Estimated by a model fitted to DFT

With ML-predicted HSE06, we obtain for the nearest-neighbour pair of an extra Fe atom between lattice sites and the Cl_S substitutional defect in 2H-MoS2 (space group P63/mmc) a binding energy evaluated at mid-gap of 0.12 eV.
With estimated HSE06, we obtain for an extra Cl atom between lattice sites with a single P atom replacing C as its nearest neighbour in 4H-SiC a binding energy of the pair in charge state 0 of 0.56 eV.
Calculations on a nearest-neighbor pair of Ba substituting for Zr and B on the Hf site in HfZrO4 (space group Pc) (an ordered alloy) with ML-HSE06 yield a binding energy of the 0 complex of 2.08 eV.
Calculations on Si replacing an Al atom paired with a K interstitial in wurtzite AlN with ML-estimated HSE06 yield a complex binding energy with E_F at mid-gap of -0.5 eV.
Calculations on Cu on Hf's site next to S on O's site in monoclinic HfO2 with surrogate HSE06 yield a defect-pair binding energy for Cu_Hf(-1) + S_O(0) → Cu_Hf–S_O(-1) of 2.82 eV.
With ML-HSE06, we obtain for the nearest-neighbour pair of substitutional Be on the Al site and C occupying one Al site in α-Al2O3 (space group R-3c) a pair binding energy at total charge +2 of 1.14 eV.
With estimated HSE06, we obtain for a F_i interstitial next to an O_i interstitial in β-Ga2O3 a binding energy (positive if they attract) (F_i(-1) + O_i(-2) → F_i–O_i(-3)) of 0.05 eV.
Calculations on the As_Zn-Be_i pair in InGaZnO4 (space group P2/m) (an ordered alloy) with estimated HSE06 yield a binding energy, neutral complex from neutral partners of 0.01 eV.
Calculations on substitutional Mn on the Ga site and P occupying one N site on neighbouring sites in wurtzite GaN with ML-predicted HSE06 yield a binding energy for Mn_Ga(+1) + P_N(0) → Mn_Ga–P_N(+1) of 0.81 eV.